{"formula": "Sr3SiO", "sg": "Pnma", "case": "substitutional N impurity at the O site (N_{O})", "xc": "ML-r²SCAN+rVV10 with HSE06 band edges", "remark": "further charges may be stable", "(1+/0) donor level above the valence band [eV]": 0.0}
{"formula": "La2Zr2O7 (lanthanum zirconate)", "sg": "C2/m", "case": "substitutional Mn impurity at the Zr site (Mn_{Zr})", "xc": "ML-HSE06 hybrid DFT", "remark": "further charges may be stable", "(1+/0) donor level above the valence band [eV]": 1.7}
{"formula": "MgCN2 (magnesium cyanamide)", "sg": "P63/mmc", "case": "substitutional O impurity at the N site (O_{N})", "xc": "ML-DD-RSH-CAM", "remark": "further charges may be stable", "(1+/0) donor level above the valence band [eV]": 4.1}
{"formula": "BaAlGa2Sb3P2", "sg": "I-42d", "case": "P on Al's site", "xc": "ML-DD-RSH-CAM", "remark": "further charges may be stable", "(1+/0) donor level above the valence band [eV]": 0.5}
{"formula": "W2InPtO8", "sg": "C2/c", "case": "W-on-In antisite (W_{In})", "xc": "ML-DD-RSH-CAM", "remark": "further charges may be stable", "(1+/0) donor level above the valence band [eV]": 1.4}
{"formula": "MgHgSe2", "sg": "P3m1", "case": "interstitial H", "xc": "ML-HSE06 hybrid DFT", "remark": "further charges may be stable", "(1+/0) donor level above the valence band [eV]": 1.2}
{"formula": "BaMg(CO3)2 (barium magnesium carbonate)", "sg": "R-3c", "case": "substitutional Tb impurity at the Ba site (Tb_{Ba})", "xc": "ML-r²SCAN with HSE06 band edges", "remark": "further charges may be stable; 4f levels left out", "(1+/0) donor level above the valence band [eV]": 4.7}
{"formula": "Zr2MgBa4N6", "sg": "Fddd", "case": "substitutional K impurity at the Ba site (K_{Ba})", "xc": "ML-HSE06 hybrid DFT", "remark": "further charges may be stable", "(1+/0) donor level above the valence band [eV]": 0.1}